Formula, Symmetry, Functional, Remark, Maximum local spin magnetic moment μ_spin within a sphere [μB]
FeGaSr, "P4/nmm, no. 129", ML-DFT-r2SCAN, -, 2.76
CH4FeBr3, "P1, no. 1", ML-r²SCAN+U+rVV10, -, 3.79
Cu3NiTi2, "P-6m2, no. 187", ML-DFT-r2SCAN, -, 0.45
Ba3RuO5, P4/mmm, ML-DFT-r2SCAN, -, 1.08
C4Fe6Ge6Sr6Th, "P4/mmm, no. 123", ML-DFT-r2SCAN, -, 2.13
MoS2Se4W2, "R3m, no. 160", ML-r²SCAN+rVV10, -, 0.56
AlMnPtZn, "Pmmm, no. 47", ML-DFT-r2SCAN, -, 3.78
RuMnP2, Pmm2, ML-DFT-r2SCAN, -, 2.53
CaCrLa2O6, "P-1, no. 2", ML-r²SCAN+U, -, 1.60
K2O10OsRb2Si3, "C2/m, no. 12", ML-DFT-r2SCAN, -, 0.94
MnS4SnZn, "Imma, no. 74", ML-DFT-r2SCAN, -, 4.33
Al20Ga18Ni3PdSb6, "Cmmm, no. 65", ML-DFT-r2SCAN, -, 0.44
Ir3La2Sb5, "Ibam, no. 72", ML-DFT-r2SCAN, -, 0.31
Fe3Si4Zr4, "Immm, no. 71", ML-DFT-r2SCAN, -, 2.30
Fe3H8K4O24Sb8Sc, "P-1, no. 2", ML-r²SCAN+U, -, 3.98
Br4CdMn, "R-3m, no. 166", ML-r²SCAN+U+rVV10, -, 4.60
Hf2Mo9Sc5, "C222, no. 21", ML-DFT-r2SCAN, -, 0.31
Au14Bi7FeNiP14, "Pm, no. 6", ML-DFT-r2SCAN, -, 2.54
F7InLi2Ni, "Pnma, no. 62", ML-r²SCAN+U, -, 1.76
Bi2Ni2SbSe6V, "R3m, no. 160", ML-DFT-r2SCAN, -, 1.66
Fr3NiH5, P-1, ML-r²SCAN+U+rVV10, -, 0.92
Ge4Li2Ni5O14, "P-1, no. 2", ML-r²SCAN+U, -, 1.72
CrRh3Se4, "P-43m, no. 215", ML-DFT-r2SCAN, -, 1.69
NdOPu2V, "Cm, no. 8", ML-DFT-r2SCAN, 4f moments left out, 4.39